All results below come from a machine-learned surrogate that estimates what the named method would give; none is a calculation or measurement. Some random noise has been added.

Question: For Se occupying one Si site at the plane of contact between Y and Si(111) (remark: an idealized interface), what is the solute segregation energy (energy with the dopant at its preferred interface site less that with it in the semiconductor) in estimated r2SCAN? Answer: -5.1 eV.
Turning to the VN/Si(110) interface with the Na interstitial (remark: an idealized interface), the estimated r2SCAN interfacial segregation energy (energy at the preferred interface site, taking the semiconductor interior as zero) amounts to about -1.38 eV.
If estimated r2SCAN is used for the Ga-on-Ge substitution at the buried interface of In-covered Ge(111) (remark: an idealized interface), the resulting segregation energy (dopant energy at the best interface site minus that inside the semiconductor) is -0.23 eV.
For one N atom in place of a host Ge atom at the interface that Ge(111) forms with PdSi (remark: an idealized interface), the segregation energy expected from estimated r2SCAN is -2.36 eV.
Estimated r2SCAN predicts the segregation energy (best interface site versus semiconductor bulk, negative values favour pile-up) for one Mg atom in place of a host Si atom at the interface of IrO2 on Si(110) (remark: an idealized interface) to be -5.89 eV.
Note on Bi on a host lattice site at the Si(001) face beneath a layer of RhIn (remark: an idealized interface): best-site segregation energy with estimated r2SCAN is -1.1 eV.
If you need the bulk-to-interface transfer energy (dopant energy at the best interface site minus that in the semiconductor) for one Ta atom in an interstitial position placed at the Sc2Pt-on-Si(001) interface (remark: an idealized interface), estimated r2SCAN gives about -2.35 eV.
Result for the YS (relaxed from COD 1539528)/Si(111) heterointerface hosting an extra H atom between lattice sites (remark: an idealized interface), estimated r2SCAN level, segregation energy: about -1.03 eV.
The estimated r2SCAN interface segregation energy for Sn at a site normally held by Ge placed at the ZrRh3 (relaxed from COD 1539035)-on-Ge(110) interface (remark: an idealized interface) is -0.3 eV.
At the estimated r2SCAN level, the segregation energy (final minus initial energy as the dopant leaves the semiconductor interior for the best interface site) for Sn on the Si sublattice at the buried interface of TaRh3 (relaxed from COD 1537859)-covered Si(001) (remark: an idealized interface) is -0.30 eV.
Property: segregation energy (final minus initial energy as the dopant leaves the semiconductor interior for the best interface site); system: the Al_i defect at the interface of amorphous HfO2 on Si3Ge(001) (remark: an idealized interface; a learned potential made the glass); estimated r2SCAN value: about -4.0 eV.
Within the estimated r2SCAN approximation, the segregation energy (final minus initial energy as the dopant leaves the semiconductor interior for the best interface site) for substitutional Sn at the boundary between SiGe(001) and a film of EuSi2 (ThSi2 type) (remark: an idealized interface) takes the value about -0.47 eV.
Going by estimated r2SCAN, the minimum segregation energy (interface minus semiconductor interior, at the most favourable site) for C at an interstitial site at the Si(001) face beneath a layer of amorphous ErLaO3 (remark: an idealized interface; a learned potential made the glass) should be -3.25 eV.
The estimated r2SCAN segregation energy (energy change on moving the dopant from inside the semiconductor to its most stable interface site) for a single Pd interstitial at an interface site in the amorphous Mg0.8Al0.2O1.1/Si(001) stack (remark: an idealized interface; a learned potential made the glass) is -0.3 eV.
In the case of S on the Si sublattice in the interfacial region of ZrGe2/SiGe(001) (remark: an idealized interface), the interfacial segregation energy from estimated r2SCAN is -1.6 eV.
For reference, the estimated r2SCAN interfacial segregation energy (energy at the preferred interface site, taking the semiconductor interior as zero) for Al at an interstitial site at the boundary between Si(001) and a film of amorphous HfO2 (remark: an idealized interface; a learned potential made the glass) is -5.3 eV.
